Output of a DFT surrogate (not first-principles results):

| Compound | Space group | System | Method | Remark | Result |
|---|---|---|---|---|---|
| YSi2N3 | Pnna, orthorhombic | Y antisite on the N site | ML-r²SCAN with HSE06 band edges | further charges may be stable | (0/1+) donor level above the valence band 2.00 eV |
| Fm-3m NaCl(100) on top of P21 HfZrO4(001) [ferroelectric hafnia (100)] | - | - | ML-r²SCAN+rVV10 with HSE06 band edges | - | hole barrier from NaCl into HfZrO4 -0.25 eV |
| Nd2FeIr3 | P63/mmc | neutral Fe vacancy, Fe-rich | ML-r²SCAN | - | formation energy 1.63 eV |
| non-crystalline As-P-Ge (32 at.% P and 23 at.% Ge, balance As) | - | - | ML-r²SCAN | a learned potential made the glass | static relative permittivity ε_r 16.2 |
| Ag4TeSe5 | P1, triclinic | Se antisite on the Ag site | ML-r²SCAN with HSE06 band edges | further charges may be stable | (0/1+) donor level above the valence band 0.59 eV |
| non-crystalline aluminum hafnium lead oxide (Hf/(Al+Hf+Pb) = 0.3, Pb/(Al+Hf+Pb) = 0.13) | - | - | ML-r²SCAN with HSE06's shift | a learned potential made the glass; this method failed a lab check | predicted E_Tauc 4.51 eV |
| Pt3Ba2O8 | C2/m, monoclinic | - | ML-r²SCAN | - | m_h* 2.60 m₀ |
| ZnBe2KSbP4(011) surface | P1, triclinic | from the bulk band edges | ML-HSE06 | - | ionization potential 4.41 eV |
| Al7Ga5Pb3O23 | R3m | interstitial Ga, in the growth that favours it most | ML-r²SCAN with HSE06 band edges | further charges may be stable | energy of defect formation with the Fermi level at the gap centre 2.79 eV |
| Fe3RhU2(110) surface | Fmmm, orthorhombic | - | ML-r²SCAN | - | work function Φ 3.67 eV |
| HgV2BC | P21/m, monoclinic | - | ML-r²SCAN | - | ΔE_f -0.39 eV/atom |
| junction between AlAs0.375P0.625 and In0.25Al0.75P grown on AlP(001) | - | - | ML-HSE06+SOC | this method failed a lab check | electron barrier from AlAs0.375P0.625 into In0.25Al0.75P 0.07 eV |